Estimates from a network trained on simulations for real and hypothetical materials (not simulated directly).

| compound | method | remark | electron injection barrier [eV] |
|---|---|---|---|
| monolayer Bi2Te3 on Pt(100) | ML-r2SCAN+rVV10 with HSE06 band edges | this method failed a lab check | -0.4 |
| monolayer PdSe2 on TiN(110) | ML-r2SCAN+rVV10 with HSE06 band edges | this method failed a lab check | 1.0 |
| TiS₂ contact to WS₂ monolayer | ML-r2SCAN+rVV10 with HSE06 band edges | this method failed a lab check | 1.9 |
| Mo(100) contact to HfS₂ monolayer | ML-r2SCAN+rVV10 with HSE06 band edges | this method failed a lab check | 0.4 |
| Ir(111) contact to SnS monolayer | ML-r2SCAN+rVV10 with HSE06 band edges | this method failed a lab check | 1.0 |
| CoSi₂(111) contact to PbI₂ monolayer | ML-r2SCAN+rVV10 with HSE06 band edges | this method failed a lab check | 0.7 |
| monolayer ZrSe3 on graphite | ML-r2SCAN+rVV10 with HSE06 band edges | this method failed a lab check | 0.4 |
| monolayer PdSe2 on NiSi2(111) | ML-r2SCAN+rVV10 with HSE06 band edges | this method failed a lab check | 1.0 |
| HfTe₂ contact to SnO monolayer | ML-r2SCAN+rVV10 with HSE06 band edges | this method failed a lab check | 2.6 |
| Cd(0001) contact to InSe monolayer | ML-r2SCAN+rVV10 with HSE06 band edges | this method failed a lab check | 0.1 |
| Ti(101̄1) contact to InSe monolayer | ML-r2SCAN+rVV10 with HSE06 band edges | this method failed a lab check | 0.9 |
| Cr(100) contact to PtSe₂ monolayer | ML-r2SCAN+rVV10 with HSE06 band edges | this method failed a lab check | 1.6 |
| monolayer WSi2N4 on Zr(0001) | ML-r2SCAN+rVV10 with HSE06 band edges | this method failed a lab check | 0.4 |
| NbC(100) contact to WSi₂N₄ monolayer | ML-r2SCAN+rVV10 with HSE06 band edges | this method failed a lab check | 0.5 |
| monolayer phosphorene on Tl(0001) | ML-r2SCAN+rVV10 with HSE06 band edges | this method failed a lab check | 0.3 |
| Y(0001) contact to arsenene monolayer | ML-r2SCAN+rVV10 with HSE06 band edges | this method failed a lab check | 1.1 |